Approximate values from a learned model for real and hypothetical materials (not simulated directly):

compound  theory  remark  work of separation [J/m²]
pyrochlore Bi2Ru2O7(110)/cubic FeNi3(110) interface  ML-r2SCAN+rVV10  this method failed a lab check  2.7